At the ML-r²SCAN+rVV10 level, monolayer PtS2 on TaN(100) shows a unrelaxed work of separation of 2.85 J/m².